elemental uranium [Cmme] was studied in ML-r2SCAN, where its max. plasma freq. equals 5.6 eV.

Within ML-r2SCAN, Ca2Ge3Pd [Fmmm] is found to have a max. plasma freq. of 3.8 eV.

Within ML-r2SCAN, HfLu7Sb4TiY7 [P63/mmc] is found to have a max. plasma freq. of 2.2 eV.

Within ML-r2SCAN, Ag4Sn2Y3 [R-3m] is found to have a max. plasma freq. of 3.2 eV.

Within ML-r2SCAN, NiPdTaTi [P4mm] is found to have a max. plasma freq. of 4.5 eV.

Within ML-r2SCAN, CrGa3Sr2 [Fmmm] is found to have a max. plasma freq. of 3.4 eV.

GePd4Ru5 [I4/mmm] was studied in ML-r2SCAN, where its max. plasma freq. equals 5.7 eV.

Within ML-r2SCAN, Cu5KLa2 [Cmcm] is found to have a max. plasma freq. of 3.6 eV.

Within ML-r2SCAN, GaPb4Sn [P4/mmm] is found to have a max. plasma freq. of 8.0 eV.

Pd7Sb2 [C2/m] was studied in ML-r2SCAN, where its max. plasma freq. equals 4.9 eV.

LaMg4Pd2Si [Pmm2] was studied in ML-r2SCAN, where its max. plasma freq. equals 4.4 eV.

GaPtY [C2/m] was studied in ML-r2SCAN, where its max. plasma freq. equals 4.9 eV.